ordered CdTe₀.₅Se₀.₅ in P3m1, #156, Te/Cd site exchange, charge: 0 | ML-r2SCAN+rVV10 | E_f (close antisite pair) 3.72 eV
Rb2CuAlAs2 in Ibam, Cu and Rb on each other's sites, charge: 0 | ML-r2SCAN+rVV10 | E_f (close antisite pair) 2.74 eV